{"formula": "Sr₃Pt₄Sb₄(015)", "sg": "Immm, no. 71", "xc": "ML-r2SCAN", "surface energy [J/m²]": 0.66}
{"formula": "Pd₅Au₄Mn(121)", "sg": "P4/m, no. 83", "xc": "ML-RPBE", "adsorption energy of OH by RPBE [eV]": 0.58}
{"formula": "Sc-doped SiO₂ glass (23 cation % Sc)", "xc": "ML-r2SCAN", "remark": "a learned potential made the glass", "formation energy [eV/atom]": -3.06}
{"formula": "VNi₅Ge₃", "sg": "P6₃/mcm, no. 193", "xc": "ML-r2SCAN", "shear modulus [GPa]": 56}